Estimates, from a fitted model

ML-estimated elastic constant C12 [GPa]:
Fe0.91Mn0.09 [Fm-3m] 111
Mg₀.₉Mn₀.₁O₂H₂ 45.2
LiScF₄ (lithium scandium tetrafluoride) 44.4
Hf₀.₅₆₇Zr₀.₂₄₃N₂ 138
NiB₁₂ 126
Dy₀.₉Ho₀.₁ 26.3
Ca0.99Co0.01F2 45.7
Re₀.₉Mo₀.₁ 261
Cd₃TeS₂ 45.2
V0.87Cr0.13 127
TiGe₁.₇₇₃Pt₀.₁₉₇ [P6/mmm] 77
Fe₂.₉₂₅Ca₀.₀₆₄₈Sr₀.₀₁₆₂Mg₀.₀₆₉Al₁.₉Si₃O₁₂ 111
Mo₅GeB₂ 163
Bi₂CCl₁.₆Br₀.₄ [P-3m1] 20.2
Ba3Nd4O9 80
PtSn3 59
ZrNbNi 113
Sc6WS12 42.6
AgErRb₂Cl₆ 16.6
V₂Ba₁₇ 6.8
B₁.₁Rh₀.₈Ir₀.₂ 214
Co₂.₆₆Pd₂.₃₄Zn₈ 97
CoCl (cobalt monochloride) 28.8
CuMg(CO3)2 84
Te₀.₉₉Se₀.₀₁ 8.3
Hf₀.₈₅V₀.₁₅ [Fm-3m] 74
Pd₆IrIn₂ 150
Ti₂Hf 79
Ni₆Fe₃O₇ 129
Lu₂GeSe 38.0
AuW 190
AlCoEr 56